Output of a DFT surrogate (not first-principles results):

When Sr$_2$Mg$_3$In [R$\bar{3}$m, No. 166] is calculated with ML-r2SCAN, the spectral width of the hyperbolic regime is 0.000 eV. When Nb$_3$S$_3$Cl [R$\bar{3}$, No. 148] is calculated with ML-r2SCAN, the spectral width of the hyperbolic regime is 0.001 eV. When MgAl2Zn6PdAu9 [R-3m] is calculated with ML-r2SCAN, the spectral width of the hyperbolic regime is 0.000 eV. When Ti$_4$PdZn$_3$ [P4/mmm, No. 123] is calculated with ML-r2SCAN, the spectral width of the hyperbolic regime is 0.000 eV. We ran ML-r2SCAN on Ga$_6$LaCu$_5$ [P2/m, No. 10] and found that its spectral width of the hyperbolic regime is 0.000 eV. When Ti$_7$In [I4/mmm, No. 139] is calculated with ML-r2SCAN, the spectral width of the hyperbolic regime is 0.000 eV. We ran ML-r2SCAN on YCr$_4$Rh$_5$ [P4/mmm, No. 123] and found that its spectral width of the hyperbolic regime is 0.000 eV. We ran ML-r2SCAN on HfZr$_2$Ru$_3$ [P4/mmm, No. 123] and found that its spectral width of the hyperbolic regime is 0.000 eV. When Dy$_3$Zr$_3$MgN$_8$ [R$\bar{3}$m, No. 166] is calculated with ML-r2SCAN, the spectral width of the hyperbolic regime is 0.000 eV. When Hf$_3$CoSb$_3$Ge$_2$ [P$\bar{6}$2m, No. 189] is calculated with ML-r2SCAN, the spectral width of the hyperbolic regime is 0.000 eV. When La$_2$Co$_3$Ga$_4$Sn [P$\bar{4}$m2, No. 115] is calculated with ML-r2SCAN, the spectral width of the hyperbolic regime is 0.000 eV. When LaPaCu [I4mm, No. 107] is calculated with ML-r2SCAN, the spectral width of the hyperbolic regime is 0.000 eV.